Estimates for ideal, clean interfaces

ML-estimated r2SCAN+rVV10 predicts that P63/mmc Ru(0001) on R-3m RbNdS2(10-14) (remark: this method failed a lab check: work of separation) has an interfacial work of separation of 1.4 J/m². ML-estimated r2SCAN+rVV10 predicts that C2/m CuAl(11-2) on Pn-3m Cu2O(110) (remark: this method failed a lab check: work of separation) has an interfacial work of separation of 2.4 J/m². ML-estimated r2SCAN+rVV10 gives a BaCu2S2(100)/LaOCl(001) junction an interfacial work of separation of 0.5 J/m². ML-estimated r2SCAN+rVV10 predicts that P6/mmm TaB2(10-12) on Cmcm YSi(001) has an interfacial work of separation of 2.5 J/m². ML-estimated r2SCAN+rVV10 gives a LaSn3(110)/Ir2P(110) junction an interfacial work of separation of 2.8 J/m². ML-estimated r2SCAN+rVV10 predicts that Pm-3m LaMg(100) on Fm-3m Ag(111) has an interfacial work of separation of 1.9 J/m². ML-estimated r2SCAN+rVV10 gives Cmc21 Si2N2O(110) on Pm-3m Sr3BiN(110) an interfacial work of separation of 1.8 J/m². ML-estimated r2SCAN+rVV10 gives a cubic TaN(100)/TiIr3(110) junction an interfacial work of separation of 4.2 J/m². ML-estimated r2SCAN+rVV10 predicts that a ZrC(100)/TiO2(100) (P4_2/mnm) junction (remark: this method failed a lab check: work of separation) has an interfacial work of separation of 0.8 J/m². ML-estimated r2SCAN+rVV10 gives a Pd3S(111)/bcc W(100) junction an interfacial work of separation of 5.1 J/m². ML-estimated r2SCAN+rVV10 gives a GdGaO3(100)/PbTi3O7(100) junction an interfacial work of separation of 1.7 J/m². ML-estimated r2SCAN+rVV10 predicts that a Ta(100)/Pb3O4(100) junction (remark: this method failed a lab check: work of separation) has an interfacial work of separation of 4.3 J/m².